Surrogate-model predictions

According to estimated HSE06, a C_i interstitial paired with a Ni_i interstitial in beta-Ga2O3 (space group C2/m) has a binding energy associated with C_i(+2) + Ni_i(+2) → C_i–Ni_i(+4) of -1.3 eV.